Q: What does ML-r²SCAN give for Mn in Pd at 700 K?
A: The Gibbs free energy of grain boundary segregation is -0.01 eV.

Task: estimate the ML-r²SCAN result for Ga-doped Rh at 500 K.
Answer: Gibbs free energy of grain boundary segregation -0.33 eV

Q: What does ML-r²SCAN give for Ga-doped Pt at 800 K?
A: The Gibbs free energy of grain boundary segregation is -0.09 eV.

Q: What does ML-r²SCAN give for the S impurity in HCP Co at T = 550 K?
A: The Gibbs free energy of grain boundary segregation is -0.97 eV.

Q: What does ML-r²SCAN give for Pt in Al at 550 K?
A: The Gibbs free energy of grain boundary segregation is -0.57 eV.

Q: What does ML-r²SCAN give for Ni in Ru at 800 K?
A: The Gibbs free energy of grain boundary segregation is -0.38 eV.

Q: What does ML-r²SCAN give for N-doped Ir at 650 K?
A: The Gibbs free energy of grain boundary segregation is -1.15 eV.

Task: estimate the ML-r²SCAN result for V in Ru at 550 K.
Answer: Gibbs free energy of grain boundary segregation -0.18 eV

Task: estimate the ML-r²SCAN result for Br-doped Au at 500 K.
Answer: Gibbs free energy of grain boundary segregation -0.59 eV

Q: What does ML-r²SCAN give for S in hcp Co at 900 K?
A: The Gibbs free energy of grain boundary segregation is -0.92 eV.

Q: What does ML-r²SCAN give for Nb in Pt at 900 K?
A: The Gibbs free energy of grain boundary segregation is -0.04 eV.

Q: What does ML-r²SCAN give for Ta in Al at 550 K?
A: The Gibbs free energy of grain boundary segregation is -0.32 eV.

Q: What does ML-r²SCAN give for In-doped Cu at 450 K?
A: The Gibbs free energy of grain boundary segregation is -0.57 eV.

Q: What does ML-r²SCAN give for Nb-doped Al at 650 K?
A: The Gibbs free energy of grain boundary segregation is -0.37 eV.

Task: estimate the ML-r²SCAN result for Na-doped Mo at 850 K.
Answer: Gibbs free energy of grain boundary segregation -1.12 eV

Task: estimate the ML-r²SCAN result for the Ti impurity in HCP Co at T = 900 K.
Answer: Gibbs free energy of grain boundary segregation -0.30 eV

Q: What does ML-r²SCAN give for Cl in Ag at 600 K?
A: The Gibbs free energy of grain boundary segregation is -0.49 eV.

Q: What does ML-r²SCAN give for the Y impurity in HCP Co at T = 750 K?
A: The Gibbs free energy of grain boundary segregation is -1.36 eV.

Q: What does ML-r²SCAN give for the Si impurity in HCP Co at T = 550 K?
A: The Gibbs free energy of grain boundary segregation is -0.26 eV.

Task: estimate the ML-r²SCAN result for Pd-doped Au at 850 K.
Answer: Gibbs free energy of grain boundary segregation -0.06 eV

Task: estimate the ML-r²SCAN result for Br in hcp Co at 500 K.
Answer: Gibbs free energy of grain boundary segregation -1.13 eV

Task: estimate the ML-r²SCAN result for F in Ni at 750 K.
Answer: Gibbs free energy of grain boundary segregation -1.43 eV

Q: What does ML-r²SCAN give for Hg-doped Al at 550 K?
A: The Gibbs free energy of grain boundary segregation is -0.44 eV.

Q: What does ML-r²SCAN give for Co in Ru at 900 K?
A: The Gibbs free energy of grain boundary segregation is -0.33 eV.

Q: What does ML-r²SCAN give for Fe-doped Ag at 500 K?
A: The Gibbs free energy of grain boundary segregation is -0.10 eV.

Task: estimate the ML-r²SCAN result for O in Cu at 400 K.
Answer: Gibbs free energy of grain boundary segregation -0.89 eV

Q: What does ML-r²SCAN give for the Sr impurity in HCP Co at T = 500 K?
A: The Gibbs free energy of grain boundary segregation is -1.88 eV.

Task: estimate the ML-r²SCAN result for Co in hcp Co at 650 K.
Answer: Gibbs free energy of grain boundary segregation -0.10 eV

Q: What does ML-r²SCAN give for Hg in Co at 450 K?
A: The Gibbs free energy of grain boundary segregation is -0.73 eV.

Q: What does ML-r²SCAN give for Ni-doped Ti at 500 K?
A: The Gibbs free energy of grain boundary segregation is -0.63 eV.

Q: What does ML-r²SCAN give for Zn-doped Al at 400 K?
A: The Gibbs free energy of grain boundary segregation is -0.16 eV.

Q: What does ML-r²SCAN give for Sb in Ag at 650 K?
A: The Gibbs free energy of grain boundary segregation is -0.16 eV.